Machine-learning estimates (not first-principles results).

formula, space group, case, method, remark, formation energy with Fermi level at valence band top (charge +1) [eV]
Ca₂Cu₂SnGe₃As₈, Ibam, "Cu-site vacancy (V_Cu), growth conditions giving the lowest defect formation energy", ML-r2SCAN with HSE06 band edges, further charges may be stable, 0.90
AuAlTe₂, Ibam, "F on the Te site (F_Te), growth conditions giving the lowest defect formation energy", ML-r2SCAN+rVV10 with HSE06 band edges, further charges may be stable, 1.57
SiSeS, P21/c, "P on Si's site, in the growth that favours it most", ML-r2SCAN+rVV10 with HSE06 band edges, further charges may be stable, -0.81
LaOF, P4/nmm, "P on the O site (P_O), growth conditions giving the lowest defect formation energy", ML-r2SCAN with HSE06 band edges, further charges may be stable, 0.37
BaTe₂, I4/mcm, "P on the Te site (P_Te), growth conditions giving the lowest defect formation energy", ML-r2SCAN+rVV10 with HSE06 band edges, further charges may be stable, 2.34
In3AsSe6, P-1, "Br on Se's site, in the growth that favours it most", ML-r2SCAN+rVV10 with HSE06 band edges, further charges may be stable, -0.32
ordered Ga₀.₂₅Al₀.₇₅As, P4̄3m, "Si on the Al site (Si_Al), growth conditions giving the lowest defect formation energy", ML-r2SCAN with HSE06 band edges, further charges may be stable, -0.71
Sb₂S₃, Pnma, "As on the S site (As_S), growth conditions giving the lowest defect formation energy", ML-r2SCAN+rVV10 with HSE06 band edges, further charges may be stable, 0.05